Machine-learning estimates, not calculations

At the surrogate HSE level, the hafnium-yttrium pair (HfGa–YGa) in monoclinic gallium(III) oxide shows an E_bind (positive means attraction) for neutral defects of 0.07 eV.
At the ML-HSE level, the lanthanum-antimony pair (LaAl–SbAl) in aluminum arsenide (remark: shallow levels aren't counted) shows a double donor level (2+/+) above Ev of 1.06 eV.
According to ML-estimated HSE, the beryllium-cobalt pair (Be_{Ga}–Co_{i}) in gallium nitride has an E_bind (positive means attraction) for neutral defects of 3.94 eV.
According to ML-predicted HSE, the boron-tantalum pair (BHf–TaHf) in monoclinic HZO [Pc] (ordered alloy structure) (remark: shallow levels aren't counted) has a transition level (3-/4-) above Ev of 5.29 eV.
According to ML-predicted r²SCAN, Si migration by the interstitial mechanism in Y2O3 [Ia-3] (bixbyite, charge +2) has a migration barrier of 1.8 eV.
At the estimated HSE level, the magnesium-zinc pair (MgC–ZnC) in zinc-blende silicon carbide (remark: shallow levels aren't counted) shows a double donor level (2+/+) above Ev of 0.41 eV.
According to estimated HSE, the niobium-hydrogen pair (Nb_{B}–H_{i}) in cubic boron nitride [F-43m] has an E_bind (positive means attraction) for Nb_{B}[0] + H_{i}[-] → (Nb_{B}–H_{i})[-] of 1.83 eV.
At the ML-estimated r²SCAN level, cobalt interstitial migration in garnet YAG [Ia-3d] (q=+1) shows a migration barrier of 0.69 eV.